Task: estimate the ML-r²SCAN+rVV10 result for the K_Sr + Sr_K antisite pair in KSr2Br5 (I4/mcm, No. 140) (charge: 0).
Answer: energy to exchange two nearby atoms 0.45 eV

Task: estimate the ML-DFT-r2SCAN result for the Mg_Y + Y_Mg antisite pair in Y13Mg2 (C2/m, No. 12) (charge: 0).
Answer: energy to exchange two nearby atoms 0.22 eV

Q: What does ML-DFT-r2SCAN give for Ba and Sn on each other's sites in BaSnO3 (Pm-3m) (charge: 0)?
A: The energy to exchange two nearby atoms is 7.66 eV.

Q: What does ML-DFT-r2SCAN give for Mn and Cu on each other's sites in MnCu3Zn4 (P63/mcm) (charge: 0)?
A: The energy to exchange two nearby atoms is 0.03 eV.